Machine-learning estimates, not calculations

Crystal; Space group; System; Functional; Remark; Result
α-quartz SiO2; -; As_Si-B_Si complex; ML-estimated HSE06; shallow levels aren't counted; (+1/0) level measured from the valence band maximum 0.73 eV
wurtzite GaN; P63mc; complex of substitutional B on the Ga sublattice and a Si atom occupying a N site; ML-estimated HSE06; -; fixed-charge binding energy (q = 0) 1.26 eV
zinc-blende GaAs; F-43m; Na-on-Ga substitution in the first coordination shell of Hf on the Ga sublattice; ML-HSE06; -; fixed-charge binding energy for Hf_Ga(+1) + Na_Ga(-2) → Hf_Ga–Na_Ga(-1) 0.62 eV
bixbyite In2O3; -; substitutional Be on the In site next to substitutional Ca on the In site; ML-predicted HSE06; shallow levels aren't counted; E(-1/-2) − E_VBM 1.78 eV
diamond-cubic Ge; -; extra, interstitial N atom beside the Ge vacancy; estimated HSE06; shallow levels aren't counted; transition level for 0/-1 relative to the VBM 0.19 eV
GaP; F-43m; migration of interstitial Hf, zinc-blende, charge +2; estimated r2SCAN; -; kinetic barrier to long-range diffusion 1.58 eV
Si3N4; P63/m; Cr interstitial carrying total charge 0, β-phase; ML-r2SCAN; -; long-range migration barrier 0.43 eV
alpha-Al2O3; R-3c; first-neighbour pair formed by the Zn_Al substitutional defect and a single Ca atom replacing Al; surrogate HSE06; -; binding energy with pair and constituents neutral 0.58 eV
bromellite (BeO); -; Ga on Be's site next to Zr on Be's site; ML-estimated HSE06; shallow levels aren't counted; ε(+1/-1) above the valence band maximum 6.89 eV
4H-SiC; P63mc; N_Si-Li_i pair; surrogate HSE06; -; fixed-charge binding energy (q = 0) 2.06 eV
rhombohedral perovskite LaAlO3; -; Ta replacing a La atom next to substitutional Ti on the Al sublattice; surrogate HSE06; shallow levels aren't counted; depth of the +3/+2 level below the CBM 1.56 eV
HfO2; Pca21; interstitial Mg carrying total charge 0, polar orthorhombic; ML-r2SCAN; -; migration enthalpy 1.95 eV